Approximate values: calculated results with some random noise added.

The ΔE (substituting for Si in bulk Si0.5Ge0.5, relative to the main interface site) that approximate r²SCAN assigns to Al incorporated on Ge or Si sites at the boundary between the Si0.5Ge0.5 layer and the underlying Si(110) (1.19×10¹⁴ per cm²) (remark: the alloy is an ordered stand-in) is -0.03 eV.
We consider the Bi-on-As or Bi-on-P substitutional defect at the interface of In0.5Ga0.5P on (001) GaAs (1.56×10¹⁴ per cm²), for which the approximate HSE ΔE (substituting for As in bulk GaAs, relative to the main interface site) is about -0.01 eV.
What does approximate r²SCAN give for the substitutional impurity energy in the first atomic plane of silicon, referenced to the principal interfacial site of the Ge/Si(001) heterostructure with an interfacial Ge or Si atom replaced by Mg (1.69×10¹⁴ per cm²)? about 0.48 eV.
For the Ge-on-Al or Ge-on-Ga substitutional defect at the interface of Al0.5Ga0.5As on (001) GaAs (1.56×10¹⁴ per cm²), the ΔE (substituting for Ga in bulk Al0.5Ga0.5As, relative to the main interface site) at the approximate r²SCAN level of theory is about 0.0 eV.
For a system consisting of Sn incorporated on Ge or Si sites at the boundary between the Si0.5Ge0.5 layer and the underlying Si(110) (1.19×10¹⁴ per cm²) (remark: the alloy is an ordered stand-in), the approximate HSE ΔE (substituting for Si in Si atomic layer 3, relative to the main interface site) is about 0.01 eV.
Using approximate r²SCAN, we find that the ΔE (substituting for As in GaAs atomic layer 2, relative to the main interface site) for Se replacing As at the interface between In0.25Ga0.75As and the GaAs(001) substrate (1.56×10¹⁴ per cm²) is about 0.10 eV.
Checked the approximate r²SCAN relative energy of an interstitial in the bulk of AlN (main interface site as zero) for Cu as an interstitial at the interface of AlN on GaN(0001) (2.85×10¹⁴ per cm²) and got 0.5 eV.
